Surrogate-model predictions

compound & method & remark & work of separation [J m-2] \\
\hline
Pm-3m HoRh(100) on P-3m1 SrZn2P2(0001) & ML-estimated r2SCAN+rVV10 & this method failed a lab check: work of separation & 2.62 \\